VSe2 contact to ML MoSSe (S side down) by ML-r2SCAN+rVV10 with HSE06 band edges (remark: this method failed a lab check) => n-SBH 0.77 eV
TiN (100) contact to ML MoSSe (Se side down) by ML-r2SCAN+rVV10 with HSE06 band edges (remark: this method failed a lab check) => n-SBH 0.26 eV
RuAl (110) contact to ML WSe2 by ML-r2SCAN+rVV10 with HSE06 band edges (remark: this method failed a lab check) => n-SBH 0.86 eV
Ru (11-20) contact to ML WSSe (Se side down) by ML-r2SCAN+rVV10 with HSE06 band edges (remark: this method failed a lab check) => n-SBH 1.04 eV
Sn (100) contact to ML ZrS3 by ML-r2SCAN+rVV10 with HSE06 band edges (remark: this method failed a lab check) => n-SBH 0.11 eV
Zn (0001) contact to ML Bi2Te3 by ML-r2SCAN+rVV10 with HSE06 band edges (remark: this method failed a lab check) => n-SBH -0.67 eV
ZrSiTe contact to ML ZrS2 by ML-r2SCAN+rVV10 with HSE06 band edges (remark: this method failed a lab check) => n-SBH 0.29 eV
monolayer SnS2 on In(101) by ML-r2SCAN+rVV10 with HSE06 band edges (remark: this method failed a lab check) => n-SBH 0.16 eV
Td-WTe2 contact to ML SnSe2 by ML-r2SCAN+rVV10 with HSE06 band edges (remark: this method failed a lab check) => n-SBH 0.21 eV
monolayer HfSe2 on WSi2(110) by ML-r2SCAN+rVV10 with HSE06 band edges (remark: this method failed a lab check) => n-SBH 0.24 eV
Tl (0001) contact to ML SnS2 by ML-r2SCAN+rVV10 with HSE06 band edges (remark: this method failed a lab check) => n-SBH 0.15 eV
monolayer WSi2N4 on TiSe2 by ML-r2SCAN+rVV10 with HSE06 band edges (remark: this method failed a lab check) => n-SBH 2.32 eV